Machine-learning estimates, not calculations

Within surrogate DFT-HSE06, migration of the phosphorus interstitial in hexagonal molybdenum(IV) sulfide (P63/mmc, #194) (bulk 2H, 3+ charge state) is found to have a migration barrier of 1.43 eV.

Within surrogate DFT-HSE06, migration of the oxygen interstitial in aluminium arsenide (2- charge state) is found to have a migration barrier of 1.92 eV.

As on Hf's site next to La on Hf's site in monoclinic HfO2 (P21/c) was studied in ML-DFT-HSE06, where its pair binding energy (positive = bound) for neutral defects equals 3.53 eV.

Within ML-predicted DFT-HSE06, a pair made of antimony incorporated on the indium sublattice and gallium incorporated on the phosphorus sublattice in indium(III) phosphide is found to have a pair binding energy (positive = bound) for p-type limit, E_F = E_v of 0.02 eV.

A pair made of interstitial copper and magnesium incorporated on the silicon sublattice in alpha-quartz silicon dioxide was studied in ML-predicted DFT-HSE06 (remark: shallow levels aren't counted), where its transition level ε(1+/2+) measured from the VBM equals 0.37 eV.

A pair made of a zirconium vacancy and selenium incorporated on the oxygen sublattice in monoclinic hafnium zirconate (Pc, #7) (long-range-ordered alloy) was studied in estimated DFT-HSE06, where its pair binding energy (positive = bound) for (Se_O–V_Zr)⁴⁺ formed from Se_O⁴⁺ + V_Zr⁰ equals 6.74 eV.

Re on La's site next to interstitial H in hexagonal La2O3 (P-3m1) was studied in surrogate DFT-HSE06 (remark: shallow levels aren't counted), where its transition level ε(1+/3+) measured from the VBM equals 2.87 eV.

Within ML-DFT-HSE06, a pair made of tin incorporated on the gallium sublattice and selenium incorporated on the arsenic sublattice in gallium(III) arsenide is found to have a pair binding energy (positive = bound) for (Se_As–Sn_Ga)⁰ formed from Se_As¹⁺ + Sn_Ga¹⁺ + 2 e⁻ of 0.16 eV.

Within ML-DFT-HSE06, a pair made of interstitial chlorine and calcium incorporated on the aluminum sublattice in α-aluminium oxide (R-3c, #167) (remark: shallow levels aren't counted) is found to have a transition level ε(1+/2+) measured down from the CBM of 7.72 eV.

Within estimated DFT-HSE06, F on O's site next to interstitial N in cubic Y2O3 (Ia-3) is found to have a pair binding energy (positive = bound) for (F_O–N_i)³⁺ formed from F_O¹⁺ + N_i²⁺ of -0.44 eV.

Within estimated DFT-r2SCAN, the chlorine–vacancy pair moving on the molybdenum sublattice in molybdenum is found to have a migration barrier of 1.41 eV.

Within surrogate DFT-HSE06, a pair made of tungsten incorporated on the gallium sublattice and phosphorus incorporated on the nitrogen sublattice in gallium(III) nitride is found to have a pair binding energy (positive = bound) for neutral defects of 0.56 eV.

B on Zn's site next to F on Te's site in ZnTe (F-43m) was studied in ML-DFT-HSE06, where its pair binding energy (positive = bound) for neutral defects equals 1.71 eV.

A pair made of interstitial cobalt and titanium incorporated on the gallium sublattice in monoclinic gallia was studied in estimated DFT-HSE06 (remark: shallow levels aren't counted), where its transition level ε(1+/2+) measured from the VBM equals 3.06 eV.

Within estimated DFT-HSE06, a pair made of tungsten incorporated on the zirconium sublattice and carbon incorporated on the oxygen sublattice in monoclinic zirconium oxide is found to have a pair binding energy (positive = bound) for E_F = E_v + E_g/2 of 1.08 eV.

Within estimated DFT-r2SCAN, migration of the lutetium interstitial in cubic dicopper oxide (Pn-3m, #224) (cuprite, 3+ charge state) is found to have a migration barrier of 0.85 eV.

A pair made of phosphorus incorporated on the carbon sublattice and chlorine incorporated on the silicon sublattice in zinc-blende carborundum was studied in ML-DFT-HSE06, where its pair binding energy (positive = bound) for E_F = E_v + E_g/2 equals 0.35 eV.

Migration of the carbon interstitial in orthorhombic disilicon dinitride oxide (Cmc21, #36) (orthorhombic, 2+ charge state) was studied in ML-predicted DFT-HSE06, where its migration barrier equals 1.4 eV.

Within estimated DFT-HSE06, a pair made of interstitial hydrogen and tin incorporated on the germanium sublattice in alpha-quartz germanium oxide (remark: shallow levels aren't counted) is found to have a transition level ε(1-/1+) measured from the VBM of 4.38 eV.

A pair made of a silicon vacancy and beryllium incorporated on the silicon sublattice in zinc-blende SiGe (long-range-ordered alloy) was studied in ML-estimated DFT-HSE06, where its pair binding energy (positive = bound) for neutral defects equals 1.04 eV.

Within ML-DFT-r2SCAN, the lithium–vacancy pair moving on the yttrium sublattice in rhombohedral yttrium oxide fluoride (R-3m, #166) (rhombohedral, 5- charge state) is found to have a migration barrier of 2.26 eV.

S on Si's site next to interstitial Cu in diamond cubic Si (Fd-3m) was studied in estimated DFT-HSE06, where its pair binding energy (positive = bound) for p-type limit, E_F = E_v equals -0.5 eV.

Migration of the bismuth interstitial in tetragonal titania (I41/amd, #141) (anatase, 5+ charge state) was studied in estimated DFT-r2SCAN, where its migration barrier equals 1.87 eV.

F on O's site next to Mo on Zn's site in wurtzite ZnO (P63mc) was studied in ML-DFT-HSE06, where its pair binding energy (positive = bound) for neutral defects equals -0.19 eV.

Sb migration by the vacancy mechanism in Sc2O3 (Ia-3) (bixbyite, on Sc's site, paired with a vacancy of Sc, charge -1) was studied in estimated DFT-r2SCAN, where its migration barrier equals 2.68 eV.

A pair made of indium incorporated on the gallium sublattice and fluorine incorporated on the antimony sublattice in gallium(III) antimonide was studied in ML-DFT-HSE06, where its pair binding energy (positive = bound) for (F_Sb–In_Ga)²⁺ formed from F_Sb²⁺ + In_Ga⁰ equals 0.39 eV.

Within ML-estimated DFT-HSE06, a pair made of a silicon vacancy and silver incorporated on the silicon sublattice in β-trisilicon tetranitride (P63/m, #176) is found to have a pair binding energy (positive = bound) for neutral defects of 2.45 eV.

Within ML-predicted DFT-HSE06, a pair made of interstitial vanadium and carbon incorporated on the magnesium sublattice in magnesia is found to have a pair binding energy (positive = bound) for neutral defects of 3.98 eV.

A pair made of interstitial carbon and indium incorporated on the zinc sublattice in zinc(II) selenide was studied in ML-estimated DFT-HSE06, where its pair binding energy (positive = bound) for E_F = E_v + E_g/2 equals 0.21 eV.

A pair made of interstitial carbon and zirconium incorporated on the indium sublattice in bixbyite indium sesquioxide (Ia-3, #206) was studied in ML-predicted DFT-HSE06 (remark: shallow levels aren't counted), where its transition level ε(3+/5+) measured from the VBM equals 1.3 eV.

P on C's site next to Sb on C's site in C (Fd-3m) was studied in ML-DFT-HSE06, where its pair binding energy (positive = bound) for n-type limit, E_F = E_c equals 0.76 eV.

Within ML-DFT-HSE06, a vacancy of Ga next to interstitial Mn in InGaZnO4 (P2/m) (an ordered alloy) is found to have a pair binding energy (positive = bound) for (V_Ga–Mn_i)¹⁻ formed from V_Ga³⁻ + Mn_i²⁺ of 4.44 eV.